| formula | symmetry | system | method | remark | result |
|---|---|---|---|---|---|
| Co2TeO6 (110) | P4_2/mnm, No. 136 | - | ML-r2SCAN+U | - | ionization potential 7.05 eV |
| Ga | C2/m | dilute Si solute | ML-r2SCAN+rVV10 | - | enthalpy of dissolution of the solute from its elemental form 0.72 eV |
| V3Mo gate electrode on HfO2 | - | - | ML-r2SCAN | a learned potential made the glass | unrelaxed W_sep 3.32 J/m^2 |
| Ca7PtSn8S24 | P4mm, No. 99 | - | ML-r2SCANh | - | electronic dielectric constant 5.62 |
| GeSb4Se8 | F-43m | - | ML-HSE06 | - | estimated bandgap 0.71 eV |
| SrHf6O13 | P-1, No. 2 | - | ML-r2SCANh | without LO-TO splitting | highest-frequency Γ mode without LO–TO splitting 804 cm^-1 |
| AgZn8Al2 | C2/m, No. 12 | - | ML-r2SCAN | - | estimated bandgap 0.00 eV |
| Cu2SbAlS4 | I-4 | - | ML-GW (G₀W₀@r2SCAN) | - | estimated bandgap 1.16 eV |